Within ML-r2SCAN+rVV10, the interface between Cr(110) and PtSi(210) (MnP type) (remark: this method failed a lab check) is found to have a W_sep of 3.5 J/m^2.
the interface between Cu(111) and Ti2N(101) (anti-rutile type) was studied in ML-r2SCAN+rVV10 (remark: this method failed a lab check), where its W_sep equals 2.8 J/m^2.
Within ML-r2SCAN+rVV10, the interface between Pt3Sn(111) and TiSi-terminated Ti5Si3(10−11) (Mn5Si3 type) (remark: this method failed a lab check) is found to have a W_sep of 3.9 J/m^2.
the interface between Cd(0001) and KBr(001) (rock salt type) was studied in ML-r2SCAN+rVV10 (remark: this method failed a lab check), where its W_sep equals 0.3 J/m^2.
Within ML-r2SCAN+rVV10, Os(0001) on Nb2O5(110) (B-type pentoxide structure) (remark: this method failed a lab check) is found to have a W_sep of 1.4 J/m^2.
Within ML-r2SCAN+rVV10, Al(111) on MoO2(100) (tugarinovite structure) (remark: this method failed a lab check) is found to have a W_sep of 1.8 J/m^2.
Within ML-r2SCAN+rVV10, the interface between Sr(001) and NbB(111) (CrB type) (remark: this method failed a lab check) is found to have a W_sep of 1.7 J/m^2.
the interface between CuZn(110) and Bi2O3(−101) (bismite type) was studied in ML-r2SCAN+rVV10 (remark: this method failed a lab check), where its W_sep equals 0.7 J/m^2.
CuAu(101) on Al-ended AlB2(0001) (aluminium diboride structure) was studied in ML-r2SCAN+rVV10 (remark: this method failed a lab check), where its W_sep equals 2.7 J/m^2.
Within ML-r2SCAN+rVV10, the interface between Pt(111) and Nb2C(0001) (anti-CdI2 type) (remark: this method failed a lab check) is found to have a W_sep of 5.9 J/m^2.
the interface between Nb(110) and B-terminated ZrB2(0001) (aluminium diboride type) was studied in ML-r2SCAN+rVV10 (remark: this method failed a lab check), where its W_sep equals 6.5 J/m^2.
the interface between Os(0001) and HfGeO4(001) (scheelite type) was studied in ML-r2SCAN+rVV10 (remark: this method failed a lab check), where its W_sep equals 1.6 J/m^2.